These calculated values have been blurred a little, so none is exact

diamond cubic Si in Fd-3m, Al on Si's site next to interstitial Cr | approximate HSE06 hybrid DFT | binding energy of the complex (positive means attraction) for (Al_Si–Cr_i)^{×} formed from Al_Si′ + Cr_i^{•}: 0.62 eV